# A fitted model's guesses for materials that may not exist

ML-r²SCAN+rVV10 gives a film of Rh(001) on W2C(101) (ζ-Fe2N type) (remark: this method failed a lab check) a work of separation of 4.9 J m⁻².

ML-r²SCAN+rVV10 predicts that a film of TiN(001) on Pt2Si(101) (ThH2 type) (remark: this method failed a lab check) has a work of separation of 1.8 J m⁻².

ML-r²SCAN+rVV10 predicts that a film of V(110) on Re-terminated ReB2(0001) (rhenium diboride type) (remark: this method failed a lab check) has a work of separation of 5.9 J m⁻².

ML-r²SCAN+rVV10 gives a film of RuAl(110) on ZrSi(210) (FeB type) (remark: this method failed a lab check) a work of separation of 3.6 J m⁻².

ML-r²SCAN+rVV10 gives a film of W(110) on IrO2(101) (rutile type) (remark: this method failed a lab check) a work of separation of 4.7 J m⁻².

ML-r²SCAN+rVV10 predicts that a film of Cu(111) on Ta2C(01−11) (anti-CdI2 type) (remark: this method failed a lab check) has a work of separation of 3.4 J m⁻².

ML-r²SCAN+rVV10 gives Nb(110) on Nb-ended NbB2(0001) (aluminium diboride structure) (remark: this method failed a lab check) a work of separation of 5.2 J m⁻².

ML-r²SCAN+rVV10 predicts that Cu(111) on CaTiO3(001) (orthorhombic perovskite structure) (remark: this method failed a lab check) has a work of separation of 0.9 J m⁻².